{"formula": "glassy GeAsSbTe (atomic ratio Ge:As:Sb:Te = 61:5:3:31)", "xc": "ML-r2SCAN+rVV10", "remark": "a learned potential made the glass", "E_form [eV per atom]": 0.12}
{"formula": "glassy Zn–In–O (39.2 at.% Zn, 8.6 at.% In and 52.2 at.% O)", "xc": "ML-r2SCAN+rVV10", "remark": "a learned potential made the glass", "E_form [eV per atom]": -1.57}
{"formula": "glassy Y–Si–Mg–O (18 at.% Y, 15.8 at.% Si, 3.8 at.% Mg and 62.4 at.% O)", "xc": "ML-r2SCAN+rVV10", "remark": "a learned potential made the glass", "E_form [eV per atom]": -3.44}
{"formula": "glassy Hf–Ge–Ta–O (19.3 at.% Hf, 9.8 at.% Ge, 3.6 at.% Ta and 67.3 at.% O)", "xc": "ML-r2SCAN+rVV10", "remark": "a learned potential made the glass", "E_form [eV per atom]": -3.03}
{"formula": "glassy La–Nb–Ta–O (17.8 at.% La, 10.8 at.% Nb, 5.1 at.% Ta and 66.3 at.% O)", "xc": "ML-r2SCAN+rVV10", "remark": "a learned potential made the glass", "E_form [eV per atom]": -3.42}
{"formula": "glassy Y–Ta–Ti–O (18.6 at.% Y, 11.7 at.% Ta, 4.1 at.% Ti and 65.5 at.% O)", "xc": "ML-r2SCAN+rVV10", "remark": "a learned potential made the glass", "E_form [eV per atom]": -3.55}
{"formula": "glassy Si–Al–O–N (28.8 at.% Si, 12.9 at.% Al, 21 at.% O and 37.3 at.% N)", "xc": "ML-r2SCAN+rVV10", "remark": "a learned potential made the glass", "E_form [eV per atom]": -1.76}
{"formula": "glassy Lu–Sr–O (39 at.% Lu, 1.2 at.% Sr and 59.8 at.% O)", "xc": "ML-r2SCAN+rVV10", "remark": "a learned potential made the glass", "E_form [eV per atom]": -3.65}